According to ML-HSE, a-Ga12Sb16Te38Se34 (at.%) (remark: a learned potential made the glass) has an estimated bandgap without tail states of 1.42 eV.
At the ML-r²SCAN level, Y3SnC [Cmcm, no. 63] shows a ħω_p of 2.51 eV.
At the ML-r2SCAN+rVV10 level, the (100) surface of Cr2Se2S [Pna21, no. 33] shows an IP of 5.62 eV.
According to ML-r²SCAN, the (10-1) surface of X1 phase YSO has a γ_surf of 0.96 J m⁻².
According to ML-r2SCAN+rVV10, TcBTeO8 [C2221, no. 20] has a conduction-band effective mass of 4.3 m₀.
According to ML-r2SCAN+rVV10, NaLi9Ba17Sc9Ge12Si6 [Pmm2, no. 25] has a modulus of rigidity (G) of 24.3 GPa.
At the ML-r2SCAN+rVV10 level, Tl3Y2ScTe6 [C2/m, no. 12] shows a hole eff. mass of 0.211 m₀.
According to ML-r²SCAN, YAl9FeSn5Ru3 [P3m1, no. 156] has a ΔHf of -0.36 eV/atom.
According to ML-r2SCAN+rVV10, C10H17NO5S [P-1, no. 2] has an estimated band gap Eg of 4.37 eV.
At the ML-r²SCAN level, alpha-manganese orthosilicate shows a modulus of rigidity (G) of 51 GPa.
According to ML-r2SCAN+rVV10, SrCa2Po3 [Immm, no. 71] has a conduction-band effective mass of 0.36 m₀.
At the ML-r2SCAN+rVV10 with HSE06 band edges level, the tin diselenide monolayer/silver (100) interface (remark: this method failed a lab check) shows an n-type SBH of 0.01 eV.